Estimated by a model fitted to DFT

With ML-estimated HSE06, we obtain for P on O's site next to interstitial Cu in monoclinic HfO2 [P21/c] (remark: shallow levels aren't counted) a (8+/7+) charge transition level above the VBM of 0.98 eV.

With ML-predicted r2SCAN, we obtain for N interstitial migration in 4H-silicon carbide (triply positive) a migration barrier of 1.66 eV.

With ML-HSE06, we obtain for Sn incorporated on the Ga sublattice neighboring Nb incorporated on the Ga sublattice in wurtzite gallium(III) nitride (remark: shallow levels aren't counted) a (3+/2+) charge transition level above the VBM of 1.61 eV.